Estimated by a model fitted to DFT

## WC-type MoP (10-11) grown on TaN (10-10) (P-62m)
ML-estimated r2SCAN+rVV10 results
W_sep: 3.8 J/m^2

## bcc W (111) grown on trigonal PtSe2 (0001)
ML-estimated r2SCAN+rVV10 results
W_sep: 2.2 J/m^2